Estimated by a model fitted to DFT

According to estimated DFT-r2SCAN, vacancy-assisted diffusion of substitutional manganese on indium sites in In2O3 [Ia-3] (bixbyite, q = -4) has a migration barrier of 1.84 eV.
At the estimated DFT-HSE06 level, interstitial tin (Sn_i) diffusion in ZnSe (q = +1) shows a migration barrier of 0.87 eV.
At the ML-estimated DFT-r2SCAN level, interstitial silicon (Si_i) diffusion in LaAlO3 [R-3c] (rhombohedral, q = 0) shows a migration barrier of 1.34 eV.
At the ML-estimated DFT-HSE06 level, Sn migration by the interstitial mechanism in InGaAs2 [P-4m2] (ordered zinc-blende, charge +4) shows a migration barrier of 1.52 eV.
At the surrogate DFT-HSE06 level, As migration by the interstitial mechanism in ZrO2 [P42/nmc] (tetragonal, charge +5) shows a migration barrier of 2.65 eV.
According to ML-predicted DFT-r2SCAN, interstitial boron (B_i) diffusion in ZnO (q = +1) has a migration barrier of 1.07 eV.
At the ML-DFT-HSE06 level, interstitial carbon (C_i) diffusion in ZnTe (q = +2) shows a migration barrier of 0.85 eV.
According to ML-estimated DFT-r2SCAN, Ni migration by the vacancy mechanism in TaC [Fm-3m] (rock-salt, on C's site, paired with a vacancy of C) has a migration barrier of 4.03 eV.
At the estimated DFT-HSE06 level, interstitial gold (Au_i) diffusion in Ge (q = +1) shows a migration barrier of 0.16 eV.
According to ML-estimated DFT-r2SCAN, Si migration by the interstitial mechanism in AlAs [F-43m] (zinc-blende, charge +4) has a migration barrier of 1.92 eV.
At the surrogate DFT-r2SCAN level, vacancy-assisted diffusion of substitutional nickel on gallium sites in Ga2O3 [C2/m] (β-phase, q = -3) shows a migration barrier of 1.85 eV.
According to ML-estimated DFT-r2SCAN, interstitial boron (B_i) diffusion in Y2O3 [Ia-3] (bixbyite, q = -1) has a migration barrier of 1.75 eV.
According to surrogate DFT-r2SCAN, vacancy-assisted diffusion of substitutional silicon on cadmium sites in CdTe (q = 0) has a migration barrier of 1.88 eV.
At the ML-estimated DFT-r2SCAN level, interstitial gallium (Ga_i) diffusion in YF3 [Pnma] (orthorhombic, q = +3) shows a migration barrier of 1.66 eV.
At the estimated DFT-r2SCAN level, interstitial carbon (C_i) diffusion in Si3N4 [P63/m] (β-phase, q = -2) shows a migration barrier of 1.05 eV.
According to ML-predicted DFT-r2SCAN, vacancy-assisted diffusion of substitutional chlorine on oxygen sites in ZrSiO4 [I41/amd] (zircon-type, q = +3) has a migration barrier of 2.7 eV.
According to ML-estimated DFT-r2SCAN, interstitial gallium (Ga_i) diffusion in WS2 [P63/mmc] (bulk 2H, q = +3) has a migration barrier of 1.06 eV.
At the ML-estimated DFT-r2SCAN level, Sr migration by the vacancy mechanism in TaN [P-6m2] (WC-type, on Ta's site, paired with a vacancy of Ta) shows a migration barrier of 3.99 eV.
According to ML-estimated DFT-HSE06, interstitial indium (In_i) diffusion in SiC [P63mc] (4H, q = 0) has a migration barrier of 1.95 eV.
At the estimated DFT-HSE06 level, P migration by the interstitial mechanism in TiO2 [I41/amd] (anatase, charge +1) shows a migration barrier of 1.44 eV.
At the surrogate DFT-HSE06 level, vacancy-assisted diffusion of substitutional calcium on boron sites in BAs [F-43m] (zinc-blende, q = +2) shows a migration barrier of 3.71 eV.
At the ML-predicted DFT-r2SCAN level, Te migration by the vacancy mechanism in Y3Al5O12 [Ia-3d] (garnet, on O's site, paired with a vacancy of O, charge +2) shows a migration barrier of 2.8 eV.
According to estimated DFT-HSE06, Si migration by the interstitial mechanism in CaF2 [Fm-3m] (fluorite-type, charge +4) has a migration barrier of 2.82 eV.
At the ML-predicted DFT-r2SCAN level, Br migration by the interstitial mechanism in AlN [P63mc] (wurtzite, charge +3) shows a migration barrier of 2.01 eV.
At the ML-DFT-r2SCAN level, vacancy-assisted diffusion of substitutional germanium on tin sites in SnO2 [P42/mnm] (rutile, q = -4) shows a migration barrier of 2.35 eV.
At the ML-DFT-r2SCAN level, vacancy-assisted diffusion of substitutional hafnium on gallium sites in GaSb (q = -1) shows a migration barrier of 1.8 eV.
At the ML-predicted DFT-HSE06 level, interstitial chromium (Cr_i) diffusion in ordered Hf0.5Zr0.5O2 [Pc] (ordered ferroelectric, q = +3) shows a migration barrier of 2.76 eV.
According to surrogate DFT-r2SCAN, interstitial iron (Fe_i) diffusion in SnO [P4/nmm] (tetragonal, q = +2) has a migration barrier of 0.67 eV.
According to ML-estimated DFT-r2SCAN, P migration by the interstitial mechanism in HfO2 [Pca21] (polar orthorhombic, charge +3) has a migration barrier of 1.41 eV.
At the estimated DFT-r2SCAN level, interstitial lutetium (Lu_i) diffusion in GeO2 [P42/mnm] (rutile, q = +3) shows a migration barrier of 1.51 eV.
At the ML-predicted DFT-r2SCAN level, vacancy-assisted diffusion of substitutional manganese on nitrogen sites in TiN shows a migration barrier of 3.64 eV.
According to ML-predicted DFT-r2SCAN, interstitial tantalum (Ta_i) diffusion in Sc2O3 [Ia-3] (bixbyite, q = 0) has a migration barrier of 2.05 eV.